Estimated by a model fitted to DFT

{"formula": "wurtzite AlN", "case": "interstitial C beside a Ca atom occupying an Al site", "xc": "ML-predicted HSE06", "binding energy (positive if they attract) (Ca_Al(-1) + C_i(+1) → Ca_Al–C_i(0)) [eV]": 1.12}
{"formula": "zinc-blende GaAs", "case": "I_As-H_i pair", "xc": "ML-HSE06", "binding energy (positive if they attract) (I_As(+2) + H_i(+1) → I_As–H_i(+3)) [eV]": -0.59}
{"formula": "monoclinic HfO2", "sg": "P21/c", "case": "extra, interstitial Co atom beside W substituting for Hf", "xc": "estimated HSE06", "binding energy at E_F = mid-gap [eV]": 0.1}
{"formula": "bixbyite In2O3", "case": "Fe on the In site paired with substitutional N on the O sublattice", "xc": "ML-HSE06", "pair binding energy at total charge +1 [eV]": 0.85}
{"formula": "3C-SiC", "sg": "F-43m", "case": "nearest-neighbor pair of substitutional Sc on the C sublattice and Al in place of one Si atom", "xc": "ML-HSE06", "binding energy of the pair in charge state 0 [eV]": 1.09}
{"formula": "wurtzite BeO", "sg": "P63mc", "case": "C replacing an O atom next to a H interstitial", "xc": "estimated HSE06", "binding energy (positive if they attract) (C_O(+2) + H_i(+1) → C_O–H_i(+3)) [eV]": -0.13}
{"formula": "cubic Y2O3", "sg": "Ia-3", "case": "C at an O site next to interstitial O", "xc": "ML-estimated HSE06", "binding energy at E_F = the conduction band's bottom [eV]": -1.09}
{"formula": "SiGe, ordered as zinc blende (the real alloy is random)", "case": "Se_Si-H_i pair", "xc": "ML-HSE06", "pair binding energy for a Fermi level at mid-gap [eV]": 1.06}